Calculated results with some random noise added

approximate HSE06 gives a nearest-neighbor pair of an Y atom occupying a Zr site and La at a Zr site in monoclinic ZrO2 (P21/c) a binding energy (positive if they attract) (between neutral defects) of 0.87 eV. approximate HSE06 predicts that the Nb_W-O_Se pair in bulk 2H-WSe2 has a binding energy for E_F pinned at mid-gap of 0.19 eV. approximate HSE06 predicts that La on Hf's site next to Zr on Hf's site in monoclinic HfO2 has a pair binding energy for a Fermi level at mid-gap of 0.21 eV. approximate HSE06 predicts that a complex of Al substituting for Ge and B on the Ge site in diamond-cubic Ge (Fd-3m) has a binding energy (attraction positive) for Al_Ge(-1) + B_Ge(-1) → Al_Ge–B_Ge(-2) of -0.53 eV. approximate HSE06 gives a chlorine atom occupying a selenium site next to chlorine in place of one selenium atom in zinc-blende ZnSe a binding energy (positive if they attract) (Fermi level at the valence band's top) of 0.03 eV. approximate HSE06 gives a complex of a F atom occupying an O site and Mo at an In site in bixbyite In2O3 (Ia-3) a pair binding energy at total charge +2 of -0.17 eV. approximate HSE06 predicts that Ti substituting for Ga as a nearest neighbour of Ca occupying one Ga site in β-Ga2O3 has a binding energy (positive if they attract) (Ca_Ga(0) + Ti_Ga(+1) → Ca_Ga–Ti_Ga(+1)) of 0.65 eV. approximate HSE06 predicts that As on Ga's site next to S on As's site in zinc-blende GaAs (F-43m) has a binding energy (positive if they attract) (Fermi level at the valence band's top) of -0.33 eV. approximate HSE06 predicts that the B_N-V_N complex in h-BN (P63/mmc) (remark: B_N–v_N(-1) has rearranged away from the named sites) has a pair binding energy at total charge -1 of 1.72 eV. approximate HSE06 predicts that a complex of substitutional germanium on the aluminum sublattice and silicon replacing an aluminum atom in alpha-Al2O3 (R-3c) (remark: some electrons of Ge_Al(-3) may be the host's own; some electrons of Si_Al(-3) may be the host's own) has a binding energy with the Fermi level at the conduction band's bottom of 0.55 eV. approximate HSE06 gives Al on Si's site next to P on Si's site in zircon-type ZrSiO4 a Fermi-level-dependent binding energy at the valence band's top of -0.5 eV. approximate HSE06 gives a C interstitial next to a substitutional vanadium impurity at the Si site in 4H-SiC (P6$_3$mc, hexagonal) a binding energy (positive if they attract) (vanadium_Si(0) + C_i(+1) → vanadium_Si–C_i(+1)) of 1.8 eV. approximate HSE06 gives Ca on Ga's site next to Mn on Ga's site in hexagonal GaN a binding energy (positive if they attract) (Ca_Ga(0) + Mn_Ga(+1) → Ca_Ga–Mn_Ga(+1)) of 1.14 eV. approximate HSE06 predicts that Si on Sc's site next to a vacancy of Sc in bixbyite Sc2O3 (remark: the host may rearrange around Si_Sc–v_Sc(+1)) has a stabilization energy of the pair in Si_Sc(+1) + v_Sc(0) → Si_Sc–v_Sc(+1) of 0.82 eV. approximate HSE06 gives a complex of aluminum on the zinc site and a tellurium vacancy in zinc-blende ZnTe (remark: the host may rearrange around Al_Zn–v_Te(-1); Al_Zn–v_Te can rearrange into a lower defect; v_Te can rearrange into a lower defect) a binding energy at E_F = the conduction band's bottom of 1.55 eV. approximate HSE06 predicts that the B_Ge substitutional defect in the first coordination shell of a vacancy on the Si sublattice in zinc-blende SiGe (an ordered alloy) has a fixed-charge binding energy (q = -1) of 0.09 eV. approximate HSE06 gives lanthanum at a hafnium site beside aluminum replacing a hafnium atom in HfZrO4 (Pc) (an ordered alloy) (remark: the host may rearrange around Al_Hf–La_Hf(+2); the host may rearrange around Al_Hf(+1); the host may rearrange around La_Hf(+1)) a complex binding energy, Al_Hf(+1) + La_Hf(+1) → Al_Hf–La_Hf(+2) of 1.55 eV. approximate HSE06 gives Zr on La's site next to interstitial H in hexagonal La2O3 (remark: a level of Zr_La(0) may be missing) a binding energy for all-neutral constituents of 4.07 eV. approximate HSE06 predicts that Sb occupying one Si site and the C_i defect on neighbouring sites in diamond cubic Si (Fd-3m) has an association energy for Sb_Si(+1) + C_i(-1) + e⁻ → Sb_Si–C_i(-1) of 1.16 eV. approximate HSE06 predicts that a complex of substitutional Si on the Al site and Ti occupying one Al site at nearest-neighbour separation in wurtzite AlN has a binding energy (attraction positive) for Si_Al(+1) + Ti_Al(0) → Si_Al–Ti_Al(+1) of -0.09 eV. approximate HSE06 predicts that magnesium in place of one zinc atom next to tin replacing an indium atom in InGaZnO4 (P2/m) (an ordered alloy) has a neutral-state association energy of 0.23 eV. approximate HSE06 predicts that a nearest-neighbor pair of a missing Si atom and S on the O site in alpha-quartz SiO2 (P3221) has a complex binding energy, S_O(0) + v_Si(0) → S_O–v_Si(0) of 6.56 eV. approximate HSE06 gives F in place of one O atom next to a vacancy on the O site in HfSiO4 (I41/amd) a binding energy at E_F = mid-gap of 0.43 eV. approximate HSE06 gives Cl on S's site next to Se on S's site in molybdenite (MoS2) (P63/mmc) a charge-conserving binding energy for Cl_S(+1) + Se_S(0) → Cl_S–Se_S(+1) of 0.2 eV. approximate HSE06 predicts that the nearest-neighbour pair of an interstitial Zn atom and N occupying one O site in wurtzite ZnO has a binding energy (positive if they attract) (Fermi level at the conduction band's bottom) of 2.04 eV. approximate HSE06 gives the F-on-O substitution next to P on the Ge sublattice in hexagonal GeO2 a pair binding energy for a Fermi level at mid-gap of -0.33 eV. approximate HSE06 predicts that the C-on-Si substitution in the first coordination shell of a single H interstitial in beta-Si3N4 has a stabilization energy of the pair in C_Si(0) + H_i(+1) → C_Si–H_i(+1) of 1.05 eV.